These calculated values have been blurred a little, so none is exact.

[approximate r²SCAN+rVV10 with HSE06 band edges] The VBO (PtSSe relative to Mo0.25W0.75S2) for monolayer Mo0.25W0.75S2 stacked on monolayer PtSSe (remark: this method failed a lab check: barrier for holes) is about 0.14 eV.
Property: monovacancy formation energy; system: vacancy-assisted diffusion of substitutional Ru on Cu sites in fcc Cu (Fm-3m); approximate DFT (r2SCAN) value: 0.73 eV.
Checked the approximate DFT (r2SCAN) unrelaxed work of separation for a Zr3Si gate electrode on Al2O3 (remark: a learned potential made the glass) and got about 3.10 J m-2.
Turning to a nearest-neighbor Vac(Ga)–Zn(Ga) pair in beta-Ga2O3 (C2/m) (remark: Zn_Ga–v_Ga(+1) can rearrange into a lower defect; the host may rearrange around Zn_Ga–v_Ga(+1); Zn_Ga–v_Ga can rearrange into a lower defect), the approximate hybrid DFT (HSE06) E(+1/0) - E_VBM amounts to about 1.3 eV.
